Rough figures, taken from calculations and perturbed at random.

At the approximate r²SCAN+rVV10 with HSE06 band edges level, the p-type barrier height for hexagonal Hf<sub>5</sub>Si<sub>3</sub> (10-10) on a cubic ZnSe (110) substrate (remark: this method failed a lab check: a barrier's change between two metals on one substrate) is 1.49 eV.
Turning to the Mg<sub>2</sub>La–Si (111) interface (remark: this method failed its lab check), the approximate r²SCAN with HSE06 band edges p-type barrier height amounts to 1.09 eV.
Going by approximate r²SCAN+rVV10 with HSE06 band edges, the p-type barrier height for monoclinic MoTe<sub>2</sub> (001) on a trigonal Ge<sub>2</sub>As<sub>2</sub>Te<sub>5</sub> (0001) substrate (remark: this method failed a lab check: a barrier's change between two metals on one substrate) should be about -0.4 eV.
What does approximate r²SCAN+rVV10 with HSE06 band edges give for the p-type barrier height of cubic Ni<sub>3</sub>Ge (110) on a tetragonal CdZnTe<sub>2</sub> (112) [zincblende (110)] substrate (remark: this method failed a lab check: a barrier's change between two metals on one substrate)? 1.23 eV.
[approximate r²SCAN+rVV10 with HSE06 band edges] The p-type barrier height for orthorhombic Ti<sub>3</sub>B<sub>4</sub> (001) on a rhombohedral InSe (0001) substrate (remark: this method failed a lab check: a barrier's change between two metals on one substrate) is about 0.62 eV.
The approximate r²SCAN+rVV10 with HSE06 band edges result for the p-type barrier height of trigonal PtSe<sub>2</sub> (0001) on a cubic BAs (110) substrate (remark: this method failed a lab check: a barrier's change between two metals on one substrate) is 0.49 eV.
The approximate r²SCAN+rVV10 with HSE06 band edges result for the p-type barrier height of body-centered cubic Mo (110) on a monoclinic BeP<sub>2</sub> (11-1) substrate (remark: this method failed a lab check: a barrier's change between two metals on one substrate) is 0.35 eV.
Question: For the TiCu<sub>2</sub>Al–α-Ga<sub>2</sub>O<sub>3</sub> (0001) interface (remark: this method failed its lab check), what is the p-type barrier height in approximate r²SCAN with HSE06 band edges? Answer: about 4.44 eV.
Estimated p-type barrier height for the Hf<sub>2</sub>Si–Si (001) interface, with Te segregated at the interface (remark: this method failed its lab check) (approximate r²SCAN with HSE06 band edges): about 1.23 eV.
